Surrogate-model predictions

[estimated r²SCAN+rVV10] Pm-3n Mo3Ge(110) on P42/mmc PtS(101) (remark: this method failed a lab check: work of separation): ideal work of separation (W_sep) = 3.04 J/m²
[estimated r²SCAN+rVV10] Fd-3m ZnGa2O4(100) on F-43m SiC(100): ideal work of separation (W_sep) = 5.38 J/m²
[estimated r²SCAN+rVV10] Pa-3 PdSb2(100) on F-43m LuNiSb(100) (remark: this method failed a lab check: work of separation): ideal work of separation (W_sep) = 1.78 J/m²
[estimated r²SCAN+rVV10] WC (10-11) grown on HfTe5 (010): ideal work of separation (W_sep) = 1.45 J/m²
[estimated r²SCAN+rVV10] t-HfO2 (100) grown on BaPbO3 (001): ideal work of separation (W_sep) = 2.13 J/m²
[estimated r²SCAN+rVV10] Pd13Te3 (100) grown on MgO (100) (remark: this method failed a lab check: work of separation): ideal work of separation (W_sep) = 0.96 J/m²
[estimated r²SCAN+rVV10] PrMg2 (110) grown on SrS (100) (remark: this method failed a lab check: work of separation): ideal work of separation (W_sep) = 0.78 J/m²
[estimated r²SCAN+rVV10] Mg (0001)/B-type pentoxide-structured Ta2O5 (110) stack (remark: this method failed a lab check: a work of adhesion's change between two substrates): separation work = 1.19 J/m²
[estimated r²SCAN+rVV10] TaN (10-10) [P-6m2] grown on WB (112): ideal work of separation (W_sep) = 2.24 J/m²
[estimated r²SCAN+rVV10] Al (100) grown on K3As (10-11) (remark: this method failed a lab check: work of separation): ideal work of separation (W_sep) = 0.51 J/m²
[estimated r²SCAN+rVV10] TbN (100) grown on Y2Si2O7 (010): ideal work of separation (W_sep) = 1.34 J/m²
[estimated r²SCAN+rVV10] ZrSi2 (001) grown on CuSbS2 (001) (remark: this method failed a lab check: work of separation): ideal work of separation (W_sep) = 1.41 J/m²